Zn2NiAg2Pd16Au in No. 1 by ML-hybrid DFT (HSE06) => predicted E_g 0.00 eV
CsTlGeOS2 in No. 4 by ML-hybrid DFT (HSE06) => predicted E_g 3.39 eV
MgNi4Bi7S4 in No. 194 by ML-hybrid DFT (HSE06) => predicted E_g 0.00 eV
Ba4HfRu3O12 in R-3m by ML-hybrid DFT (HSE06) => predicted E_g 1.41 eV